Throughout this document, values are a machine-learned model's estimates of what the named functional would produce, not calculations or measurements. Some random noise has been added.

The ML-predicted r²SCAN number for the best-site segregation energy of one beryllium atom in place of a host Si atom at the buried interface of CaGe-covered SiGe(001) (remark: an idealized interface) is -1.0 eV.
The ML-predicted r²SCAN prediction for the interfacial segregation energy of an interface between Ti2Pd and SiGe(001) containing substitutional tin on the Si site (remark: an idealized interface) is about -0.4 eV.
Note that the ML-predicted HSE binding energy (positive if they attract) (between neutral defects) for a pair made of a magnesium substitutional on gallium and sodium at an interstitial site in GaAs is 1.9 eV.
Modelling the N_i defect at the interface of Si(001) with an overlayer of a-Ga0.9Al0.1O1.5 (remark: an idealized interface; a learned potential made the glass) with ML-predicted r²SCAN, one finds that the best-site segregation energy (interface minus semiconductor interior) is -1.5 eV.
For the Eb for neutral defects (positive if bound) of a manganese–vacancy defect pair (Mn_i–V_O) in GaInO4Zn (P2/m, alloy with ordered site occupancy), ML-predicted HSE yields 1.25 eV.
For an interface holding boron at 1.29 monolayer coverage between Sb(0001) and TiSi2(111) (C54 type) (remark: not checked against measurements), the ML-predicted r²SCAN work of separation after relaxation is about 0.3 J/m^2.
For ScNi2Ga on Si(111) with the scandium interstitial at the interface (remark: an idealized interface), the interfacial dopant segregation energy at the ML-predicted r²SCAN level of theory is -2.4 eV.
[ML-predicted HSE] The binding energy E<sub>b</sub> (energy cost of separating the pair) for neutral defects for the copper–fluorine complex (CuN–FO) in sinoite (disilicon dinitride oxide) is 3.2 eV.
The entry for the interface between In(101) and rutile-structured MgF2(110) containing fluorine at a dose of 1.4e15 cm^-2 (remark: this method failed a lab check: a work of adhesion's change between two substrates) records the ML-predicted r²SCAN+rVV10 interfacial work of separation as 0.93 J/m^2.
The ML-predicted r²SCAN data give the interfacial segregation energy (energy at the preferred interface site, taking the semiconductor interior as zero) for an extra lithium atom between lattice sites placed at the Au-on-Si(111) interface (remark: an idealized interface) as -1.12 eV.
Result for one carbon atom in an interstitial position at the interface of Ta (bcc) on SiGe(110) (remark: an idealized interface), ML-predicted r²SCAN level, interfacial segregation energy: -3.01 eV.
Method: ML-predicted HSE; property: complex binding energy (energy cost of separating the pair) for neutral defects; structure: interstitial Mn next to interstitial Pt in zinc-blende GaSb (F-43m); value: 1.3 eV.
